# Properties predicted by machine learning for materials that may not exist (not first-principles results)

formula; space group; method; average sound velocity [km/s]
TaNiSnO6; P-1, no. 2; ML-r2SCAN+rVV10; 3.7